Estimated by a model fitted to DFT

With surrogate r2SCAN, we obtain for Ge migration by the interstitial mechanism in YF3 (Pnma) (orthorhombic, charge +2) a migration barrier of 1.35 eV.